Neural-network predictions (not calculations).

Calculations on TiPt3 in Pm-3m with ML-r2SCAN meta-GGA yield an interband ε_2 at 0.5 eV of 16.
Calculations on Ce2PtRh in Pmn21 with ML-r2SCAN meta-GGA yield an elastic tensor component C11 of 122 GPa.
Calculations on YSc2In3O9 in R32 with ML-r2SCAN meta-GGA yield a real part of the refractive index of 2.0.
With ML-r2SCAN + SOC, we obtain for In3Sc2Hf3YS15 in I41/amd a conduction-electron spin splitting of 0 meV.